Task: estimate the ML-r2SCAN with HSE06's shift result for (B₂O₃)₀.₅₆₂(MgO)₀.₄₃₈ glass (remark: a learned potential made the glass; this method failed a lab check).
Answer: predicted optical band gap Eg from the Tauc plot 7.04 eV

Task: estimate the ML-r2SCAN+rVV10 result for As₃₉Se₄₅S₁₆ glass (remark: a learned potential made the glass).
Answer: energy of formation from the elements -0.03 eV per atom

Q: What does ML-DFT-r2SCAN give for a neutral vacancy on the F sublattice in TlFr₂F₅ (space group P4/mmm) (F-rich)?
A: The energy of formation is 3.12 eV.

Q: What does ML-r2SCAN+U give for Ti₆Sr₂O₁₃ (space group C2/m)?
A: The shear modulus μ is 64 GPa.

Q: What does ML-DFT-r2SCAN give for Hf₈InS₆(011̄2) (space group P3̄m1)?
A: The surface energy σ is 1.16 J/m².

Task: estimate the ML model of the study of adsorption in HSE06+D4 (starting from r2SCAN's structures) result for the (10-12) surface of Hf2SnC (space group P63/mmc).
Answer: HSE06-D4 adsorption energy of NH₃ -1.59 eV

Task: estimate the ML-r2SCAN+rVV10 result for CoSrP (space group P4/nmm).
Answer: incompressibility 42.8 GPa

Task: estimate the ML-HSE06 on a learned potential's paths result for Cu migration by the interstitial mechanism in Cu2MgSiSe2S2 (space group C2) (charge: 1, path: the easiest).
Answer: E_mig 0.21 eV

Task: estimate the ML-r2SCAN+rVV10 result for SiGe(110) with a SnF₄(001) overlayer (remark: this method failed a lab check).
Answer: work per unit area to separate the interface into two free surfaces 1.06 J/m²

Task: estimate the ML-r2SCAN with HSE06 band edges result for a Li-on-Hg substitution in BeHgSe₂ (space group Pna2₁) (in the growth that favours it most) (remark: further charges may be stable).
Answer: defect formation energy E^f for a mid-gap Fermi level -0.09 eV

Task: estimate the ML-DFT-HSE06 result for Si₀.₈₂Mg₀.₁₈O₁.₁₇₁N₀.₄₃₃ glass (remark: a learned potential made the glass).
Answer: predicted gap with tail states 4.59 eV

Q: What does ML-r2SCAN+U and HSE06 give for Mn₂CaF₆ (space group P4₂/mnm)?
A: The ε_inf is 2.14.

Q: What does ML-DFT-HSE06 give for InBiO₃ (space group P2₁/m)?
A: The predicted band-gap energy is 2.97 eV.

Task: estimate the ML-DFT-r2SCAN result for SnMo₂SrAs₆ (space group P1̄).
Answer: free-carrier plasma frequency 1.71 eV

Task: estimate the ML-DFT-HSE06 result for Sb on Te's site in BeTe (space group P63mc) (remark: further charges may be stable).
Answer: (0/-1) defect level above the top of the valence band 0.32 eV

Q: What does ML-r2SCAN+rVV10 give for GdNaSe₂ (space group R3̄m) (remark: without LO-TO splitting)?
A: The ω_max(Γ) is 191 1/cm.

Task: estimate the ML-DFT-r2SCAN result for Rh₈Mg₃Y (space group R3m).
Answer: predicted band-gap energy 0.00 eV

Q: What does ML-DFT-r2SCAN give for IrZn2Sb (space group R-3m)?
A: The room-temperature resistivity is 36.2 micro-ohm cm.

Q: What does ML-DFT-r2SCAN give for Mn9Ga9Cu4Ir6 (space group P4/nmm)?
A: The predicted band-gap energy is 0.00 eV.

Task: estimate the ML-DFT-r2SCAN result for Al and Hf on each other's sites in HfNiAl5 (space group P4/mmm) (charge: 0).
Answer: total energy change on exchanging the positions of two nearby atoms 1.71 eV

Q: What does ML-DFT-r2SCAN give for HfZnLa4 (space group Pmmm)?
A: The free-carrier plasma frequency is 3.15 eV.

Q: What does ML-DFT-r2SCAN give for VNi₃/diamond(100)?
A: The interfacial energy σ is 3.58 J/m².

Q: What does ML-r2SCAN with HSE06 band edges give for As on Ge's site in GeS2 (space group I-42d) (remark: further charges may be stable)?
A: The (0/-1) defect level above the top of the valence band is 1.96 eV.

Q: What does an ML model of a learned potential give for amorphous Ge36Si3S33Se28?
A: The ρ is 3.58 g/cm³.